# Properties predicted by machine learning for real and hypothetical materials (not first-principles results)

We ran ML-r2SCAN on the (0 1 0) surface of HoSi3NiGe5 in P21/c, monoclinic and found that its electron work function is 4.5 eV. When the (11-21) surface of DyCoIn in P-62m, hexagonal is calculated with ML-RPBE, the oxygen adsorption energy calculated with the RPBE functional is -1.8 eV.